amorphous tin indium germanium oxide (In/(Sn+In+Ge) = 0.26, Ge/(Sn+In+Ge) = 0.22) was studied in ML-r²SCAN+rVV10 (remark: a learned potential made the glass), where its energy of formation from the elements equals -1.74 eV per atom.

Within ML-DFT-HSE06, amorphous SiTaScON (22 at.% Si, 9.1 at.% Ta, 2.7 at.% Sc, 56.9 at.% O and 9.3 at.% N) (remark: a learned potential made the glass) is found to have an estimated band gap Eg including band-tail states of 4.02 eV.